Estimates for ideal, clean interfaces

formula & functional & W$_{sep}$ [J m⁻²] \\
\hline
tetragonal CdSnP$_2$ (100) on top of monoclinic Ga$_2$O$_3$ (100) & estimated r2SCAN+rVV10 & 0.32 \\
Pbcn W2C(101) on P21/m Ir4Si5(001) & estimated r2SCAN+rVV10 & 4.48 \\
orthorhombic SrZnO$_2$ (001) on top of hexagonal CuScO$_2$ (10-10) & estimated r2SCAN+rVV10 & 2.04 \\
orthorhombic HfSi$_2$ (010) on top of D88 Ti$_5$Si$_3$ (10-10) & estimated r2SCAN+rVV10 & 4.5 \\